amorphous SiBPYOx (Si:B:P:Y = 75:13:7:5); ML-r2SCAN+rVV10 (remark: a learned potential made the glass); material density: 2.34 g/cm3
monolayer HfS₂ on a HfTe₂ electrode; ML-r2SCAN+rVV10; rigid work of separation: 0.22 J m-2
Co₄NiS₈V in No. 160, Co–Ni exchange defect, charge: 0; ML-r²SCAN; formation energy of a close antisite pair: 0.00 eV
As₂CaF₁₂ in No. 1; ML-r2SCAN+rVV10 (remark: without LO-TO splitting); top zone-centre optical mode: 761 cm-1
Ti₃AlC(100) [Pm-3m]/HfSiO₄(101) [I4₁/amd]; ML-r2SCAN+rVV10 with HSE06 band edges (remark: this method failed a lab check); n-type Schottky barrier: 2.69 eV
Ga/N-terminated diamond(110) interface; ML-r2SCAN with HSE06 band edges (remark: this method failed a lab check); n-type Schottky barrier: 2.49 eV
B₅CCa₂HfZr in No. 225, (110) surface plane; ML-PBEsol; specific surface energy: 1.76 J m-2
amorphous Ga–Te–Se (29 at.% Ga, 39 at.% Te and 32 at.% Se); ML-r²SCAN (remark: a learned potential made the glass); static dielectric constant: 17.8
B₄C₂Lu₃Ni₇ in No. 123; ML-r²SCAN (remark: without LO-TO splitting); top zone-centre optical mode: 1075 cm-1
InGaP₂(001) [P-4m2] [zincblende (100)] on top of ZnO(10-10) [P6₃mc]; ML-r2SCAN+rVV10 with HSE06 band edges; Ev(InGaP₂) - Ev(ZnO): 1.70 eV
B2 BrK; ML-r2SCAN+rVV10; effective mass (holes): 1.28 m_e
P₂SbSn₅Y₉ in No. 25; ML-HSE06; estimated band gap Eg: 0.00 eV
junction between In₀.₂₅Al₀.₁₂₅Ga₀.₆₂₅As and InAlSb (In fraction 0.3125) on a (110) GaSb substrate; ML-HSE06 + SOC (remark: this method failed a lab check); Ev(In₀.₂₅Al₀.₁₂₅Ga₀.₆₂₅As) - Ev(In₀.₃₁₂₅Al₀.₆₈₇₅Sb): -0.32 eV
C₃Sc₆Se₂ in No. 12; ML-r²SCAN; estimated band gap Eg: 0.00 eV
junction between In₀.₃₁₂₅Ga₀.₆₈₇₅As₀.₈₇₅P₀.₁₂₅ and Cd₀.₁₈₇₅Mg₀.₈₁₂₅S₀.₇₅Te₀.₂₅ on a (001) GaAs substrate; ML-HSE06 + SOC (remark: this method failed a lab check); Ec(Cd₀.₁₈₇₅Mg₀.₈₁₂₅S₀.₇₅Te₀.₂₅) - Ec(In₀.₃₁₂₅Ga₀.₆₈₇₅As₀.₈₇₅P₀.₁₂₅): 0.54 eV
MgSrTe₄Zn₂ in No. 121, (102) surface plane; ML-r2SCAN+rVV10; E_vac − E_VBM: 5.28 eV
GaIrRbZn in No. 38; ML-r²SCAN; ΔHf: -0.18 eV per atom
C₁₀H₈MnN₆O₄S₂ in No. 2, (001) surface plane; an ML model of the study of adsorption in HSE06 (starting from r2SCAN's structures); DFT-HSE06 adsorption energy of atomic fluorine: 0.64 eV
Fm-3m K2SnCl6(111) on P4mm PbTiO3(100), fit 2; ML-r2SCAN+rVV10 with HSE06 band edges; Ev(K₂SnCl₆) - Ev(PbTiO₃): -2.28 eV
ZnTe/ZnSe0.5Te0.5 on In0.25Ga0.75As(001); ML-HSE06 + SOC (remark: this method failed a lab check); Ec(ZnSe₀.₅Te₀.₅) - Ec(ZnTe): -0.41 eV
AlCoGa in No. 123; ML-r²SCAN; estimated band gap Eg: 0.00 eV
BaS₂Sc₄ in No. 166; ML-r²SCAN; bulk modulus B: 54 GPa
Ba₂PdZn₃ in No. 69, (012) surface plane; ML-r²SCAN; work function: 2.72 eV
ScGa₂/InGaP₂(001) interface; ML-r²SCAN; γ_int: 0.12 J m-2